a hexagonal PtSn(10-10)/tetragonal SnO<sub>2</sub>(100) junction was studied in ML-r2SCAN+rVV10 (remark: this method failed a lab check), where its work of separation equals 1.0 J/m².

The (1-20) face of Cr<sub>4</sub>CuF<sub>27</sub>W<sub>3</sub> [P-1, No. 2] (from the bulk band edges) was studied in ML-hybrid DFT (HSE06), where its ionisation energy equals 7.3 eV.

the rock salt-type BaO(001)–Tl(0001) interface was studied in ML-r2SCAN+rVV10 (remark: this method failed a lab check), where its work of separation equals 0.5 J/m².

Si<sub>3</sub>Sn [P-4m2, No. 115] was studied in ML-DFT (r2SCAN), where its electronic dielectric permittivity ε<sub>el</sub> (r2SCAN meta-GGA) equals 13.

Im-3m Na(100) on P21/c Ca3WO6(001) was studied in ML-r2SCAN+rVV10 with HSE06 band edges (remark: this method failed a lab check), where its Schottky barrier height for electrons equals 0.3 eV.

Ag<sub>4</sub>InO<sub>8</sub>Y<sub>3</sub> [R-3m, No. 166] was studied in ML-r2SCAN+rVV10, where its G equals 27 GPa.

Within ML-r2SCAN+rVV10, the (210) face of Co<sub>4</sub>GaHf<sub>3</sub> [Pm-3m, No. 221] is found to have a work function of 3.9 eV.

Within ML-DFT (r2SCAN), LiNpO3 [R3c] (remark: without LO-TO splitting) is found to have a highest-frequency Γ mode without LO–TO splitting of 701 1/cm.

The (110) face of Ta<sub>4</sub>W [I4/m, No. 87] was studied in ML-RPBE, where its adsorption energy of atomic chlorine at the GGA-RPBE level equals -2.1 eV.

IrLa<sub>3</sub>Ru<sub>6</sub>Sc<sub>2</sub> [P-3m1, No. 164] was studied in ML-DFT (r2SCAN), where its G equals 35 GPa.

Within ML-r2SCAN+rVV10, C<sub>12</sub>H<sub>18</sub>SrN<sub>8</sub>O<sub>10</sub> [C2, No. 5] is found to have a formation enthalpy of -0.6 eV atom⁻¹.

A dilute Al dopant in La [P6/mmm, No. 191] was studied in ML-DFT (r2SCAN), where its enthalpy of solution from the pure element equals -0.7 eV.